Estimated by a model fitted to DFT

Crystal & Space group & Case & Functional & Remark & Result \\
\hline
zinc-blende InP & - & single Cl atom replacing P and Mo substituting for In side by side & surrogate HSE06 & shallow levels aren't counted & +1/0 level below the conduction band minimum 0.02 eV \\
wurtzite GaN & - & O in interstitial configuration in the +2 charge state & ML-estimated r2SCAN & - & migration barrier 1.93 eV \\
InGaZnO4 & P2/m & lithium at a zinc site paired with substitutional lutetium on the indium sublattice, an ordered alloy & ML-estimated HSE06 & - & binding energy for E_F pinned at the valence band's top 0.07 eV \\
tetragonal SrTiO3 & - & La replacing a Ti atom next to Nb on the Sr site & ML-estimated HSE06 & - & neutral binding energy 3.03 eV \\
β-Ga2O3 & - & complex of As on the O sublattice and interstitial C at nearest-neighbour separation & surrogate HSE06 & shallow levels aren't counted & (+3/+1) level measured from the valence band maximum 1.77 eV \\
wurtzite ZnO & P63mc & Lu occupying one Zn site as a nearest neighbour of a single Cl atom replacing O & ML-estimated HSE06 & - & neutral binding energy -0.73 eV \\
Hf0.5Zr0.5O2 in hafnia's polar orthorhombic form, with Hf and Zr in alternate (001) planes & - & Ca replacing a Hf atom paired with a vacancy on the O site & estimated HSE06 & shallow levels aren't counted & transition level above valence band (-2/-4) 5.39 eV \\
monoclinic HfO2 & P21/c & Re_Hf substitutional defect adjacent to an extra C atom between lattice sites & ML-HSE06 & - & binding energy (positive if they attract) (between neutral defects) 1.64 eV \\
bixbyite In2O3 & Ia-3 & complex of substitutional N on the O site and Ga at a site normally held by O at nearest-neighbour separation & surrogate HSE06 & shallow levels aren't counted & +4/+2 transition level relative to the CBM (downward) 1.11 eV \\
2H-AlN & - & first-neighbour pair formed by the S_N substitutional defect and the Y_Al substitutional defect & ML-HSE06 & - & pair binding energy at total charge 0 0.17 eV \\
4H-SiC & - & As_Si-Se_Si pair & estimated HSE06 & shallow levels aren't counted & +2/+1 level, VBM-referenced 1.63 eV \\
HfSiO4 & I41/amd & Au_i [0], zircon-type & ML-predicted HSE06 & - & migration barrier 0.28 eV \\
fluorite CeO2 & - & one Li atom in an interstitial position as a nearest neighbour of a vacant O site & estimated HSE06 & - & binding energy (positive if they attract) (between neutral defects) 0.6 eV \\
sphalerite-type CdTe & - & interstitial cobalt beside iron substituting for cadmium & ML-estimated HSE06 & shallow levels aren't counted & transition level for +2/+1 relative to the VBM 0.24 eV \\
zinc-blende GaAs & - & P at a Ga site next to an extra, interstitial Mn atom & ML-estimated HSE06 & shallow levels aren't counted & transition level above valence band (+2/+1) 0.33 eV \\
CaF2 & Fm-3m & Ca-site Nb with an adjacent Ca vacancy, q = -1, fluorite-type & surrogate r2SCAN & - & migration enthalpy 2.58 eV \\
C & Fd-3m & 1NN complex of interstitial H with Cl on the C sublattice & ML-HSE06 & - & E_B (neutral) 3.66 eV \\
ZnTe & F-43m & interstitial C atoms [-2], zinc-blende & surrogate r2SCAN & - & migration energy 0.84 eV \\
cuprite Cu2O & - & interstitial P atom, q = +3 & estimated r2SCAN & - & hopping barrier for long-range diffusion 1.04 eV \\
rutile TiO2 & - & first-neighbour pair formed by substitutional Si on the Ti site and a single N atom replacing O & estimated HSE06 & shallow levels aren't counted & +7/+5 level, VBM-referenced 0.65 eV \\
zinc-blende ZnSe & - & interstitial Zr atom in charge state 0 & ML-HSE06 & - & migration barrier 1.33 eV \\
AlAs & F-43m & Se_int in the 0 charge state, zinc-blende & estimated HSE06 & - & migration barrier 1.18 eV \\
sphalerite (ZnS) & - & Se_S-H_i pair & estimated HSE06 & shallow levels aren't counted & +1/-1 thermodynamic level (from VBM) 2.21 eV \\
diamond cubic Si & - & Fe at a Si site paired with a Cr_i interstitial & estimated HSE06 & - & binding energy (positive if they attract) (Fe_Si(0) + Cr_i(0) → Fe_Si–Cr_i(0)) 0.6 eV \\
rhombohedral LaAlO3 & - & Ti_Al substitutional defect immediately neighbouring interstitial Mn & surrogate HSE06 & - & binding energy of the pair in charge state +5 -0.51 eV \\
ZrSiO4 & I41/amd & nearest-neighbour pair of K on the Zr sublattice and a single Li atom replacing Zr & ML-predicted HSE06 & - & fixed-charge binding energy (q = 0) 2.08 eV \\
monoclinic ZrO2 & P21/c & Be_Zr-Nb_Zr complex & surrogate HSE06 & shallow levels aren't counted & ε(+2/+1) measured down from the conduction band edge 4.6 eV \\
bixbyite Sc2O3 & - & C on Sc's site next to Zn on Sc's site & ML-predicted HSE06 & - & charge-neutral pair binding energy 4.55 eV \\
α-quartz GeO2 & P3121 & substitutional Al on the Ge site and Mg at a site normally held by Ge on neighbouring sites & ML-HSE06 & - & binding energy in the neutral charge state 1.34 eV \\
Si2N2O & Cmc21 & complex of a single Cu interstitial and the Cl_O substitutional defect at nearest-neighbour separation & surrogate HSE06 & - & binding energy with pair and constituents neutral 2.85 eV \\
zinc-blende GaSb & - & single S atom replacing Sb paired with one Si atom in place of a host Sb atom at nearest-neighbour distance & estimated HSE06 & - & binding energy of the neutral pair 0.94 eV \\
diamond-cubic Ge & Fd-3m & Ta_Ge-F_i complex & ML-HSE06 & - & pair binding energy (Ta_Ge(+1) + F_i(-1) → Ta_Ge–F_i(0)) 0.7 eV \\